Estimated by a model fitted to DFT

| Crystal | Symmetry | Case | Method | Remark | Result |
|---|---|---|---|---|---|
| monoclinic HfO2 | P21/c | vacancy of O next to interstitial N | ML-estimated HSE06 hybrid DFT | shallow levels aren't counted | (4+/3+) defect level above the top of the valence band 1.29 eV |
| 4H-carborundum | - | complex formed by nitrogen in an interstitial position and a ruthenium-on-carbon substitution | ML-HSE06 hybrid DFT | shallow levels aren't counted | (+/0) defect level above the top of the valence band 2.19 eV |